Output of a DFT surrogate for materials that may not exist (not simulated directly):

ThOsB4 (Cmmm, No. 65), (130) facet by ML-DFT-r2SCAN → direction-averaged surface stress (tensile positive) 3.2 N/m
Ti4Mn3Fe (P4/mmm, No. 123) by ML-DFT-r2SCAN → D_calc 6.1 g/cm^3
Ti6IrPt (R3, No. 146) by ML-DFT-r2SCAN → mean ε2 over 800–2500 nm (interband only, no Drude term) 51
ScTa2ZnInN6 (P3, No. 143) by ML-DFT-r2SCAN → hole effective mass in the ab plane 0.8 m_e
NbV6InSb6Te4 (Pmmn, No. 59) by ML-DFT-r2SCAN → widest phononic band gap 7 cm⁻¹
AgCu(SO4)2 (C2/m) by ML-r²SCAN+U shifted to the HSE06 gap → refractive index extrapolated to infinite wavelength 2.5
AgMnAs2O7 (C2, No. 5) by ML-r²SCAN+U shifted to the HSE06 gap → refractive-index anisotropy at 589 nm 0.5
Sr3LaMn4O12 (Pmm2) by ML-r²SCAN+U → bulk resistivity × electron mean free path 37 ×10⁻¹⁶ Ω m²
Cs2KGa3Ge3O12 (C2/c, No. 15) by ML-r²SCAN shifted to the HSE06 gap → direct absorption onset at α = 1 μm⁻¹ 5.4 eV
CaAg2AlSn (P4/nmm, No. 129) by ML-DFT-r2SCAN → bulk modulus divided by modulus of rigidity 3.4
K8Ba4Y4Te11SI3Cl (Pm, No. 6) by ML-DFT-r2SCAN → volume per atom 38 Å³ per atom
K2CaO4 (Pm, No. 6), T = 300 K by ML-DFT-r2SCAN → LTC along the c-axis 1.8 W/m-K
Te9H11ClN2O (P-1, No. 2) by ML-r²SCAN+rVV10 shifted to the HSE06 gap → ideal PCE at 0.5 μm absorber thickness (direct transitions only) 25 %
Mg2Ir3In (P21/m, No. 11) by ML-DFT-r2SCAN → product of resistivity and electron mean free path along the most favourable axis 10 ×10⁻¹⁶ Ω m²
La9Zn12Pd4F2 (C2/m) by ML-DFT-r2SCAN → negative ratio of transverse to axial strain 0.35
Sc9Ir5Ge8 (Immm, No. 71) by ML-DFT-r2SCAN → ε″ (interband, 5 eV) 10
Sc4Fe4Te3WO24 (P-1, No. 2), T = 300 K by ML-DFT-r2SCAN → phonon thermal diffusivity Dph 2.3 mm²/s
Pd5Si4Ru (P4/mmm, No. 123) by ML-DFT-r2SCAN → vm 3.0 km s⁻¹
MgCu9In2 (I4/mmm) by ML-DFT-r2SCAN → daylight transmission at 10 nm thickness 44 %
SrAgSF (Cmme), at 300 K by ML-DFT-r2SCAN → median group velocity of heat-carrying phonons 2.0 km s⁻¹
CaMn2P2 (P-3m1) by ML-DFT-HSE06 → predicted fundamental gap including spin–orbit effects 1.3 eV
CsHf6(CN2)2F21 (P-1) by ML-r²SCANh, of the electrons alone, at long wavelengths → birefringence 0.21
KBi(BrO3)3(OH) (P-1, No. 2) by ML-r²SCAN + SOC → spin-splitting strength α in the conduction band 0.000 eV Å
PbSi(SO4)(OH)2 (P21/m, No. 11) by ML-r²SCAN+rVV10 → phonon contribution to the Helmholtz free energy (T = 1000 K) -117 meV/atom